Neural-network predictions (not simulated directly):

[ML-HSE06] paralstonite barium calcium carbonate, (0001)-oriented surface, from the bulk band edges: ionization potential (IP) = 6.1 eV
[ML-HSE06] AgSc2AsSe2 (I-4m2), (110) surface, from the bulk band edges: ionization potential (IP) = 5.1 eV
[ML-r2SCAN] orthorhombic calcium pyroselenite (CaSe2O5) (Pbcn, No. 60), (1 2 0)-oriented surface, from the bulk band edges: ionization potential (IP) = 6.6 eV
[ML-HSE06] CaGe2B2O8 (Pnma), (101) surface, from the bulk band edges: ionization potential (IP) = 8.2 eV
[ML-HSE06] monoclinic K7NaU8O28 (P2_1/c, No. 14), (1 0 0)-oriented surface, from the bulk band edges: ionization potential (IP) = 5.1 eV
[ML-r2SCAN] monoclinic PdMo2Se8 (C2/c, No. 15), (0 0 1)-oriented surface, from the bulk band edges: ionization potential (IP) = 5.2 eV
[ML-r²SCAN+rVV10] monoclinic Rb2Li2ThS4 (C2/m, No. 12), (1 0 0)-oriented surface, from the bulk band edges: ionization potential (IP) = 4.1 eV
[ML-r2SCAN] orthorhombic CdAsSi (I2_12_12_1, No. 24), (0 1 1)-oriented surface, from the bulk band edges: ionization potential (IP) = 4.5 eV
[ML-r²SCAN+rVV10] C2H4CuCl8O2 (P-1), (1-10) surface, from the bulk band edges: ionization potential (IP) = 6.9 eV
[ML-HSE06] Cs2Sn(PO4)2 (C2/m), (100) surface, from the bulk band edges: ionization potential (IP) = 6.7 eV
[ML-HSE06] monoclinic ScAl3N4 (Cm, No. 8), (0 1 0)-oriented surface, from the bulk band edges: ionization potential (IP) = 5.8 eV
[ML-HSE06] triclinic Cr2Nb2O7 (P-1, No. 2), (0 1 0)-oriented surface, from the bulk band edges: ionization potential (IP) = 5.0 eV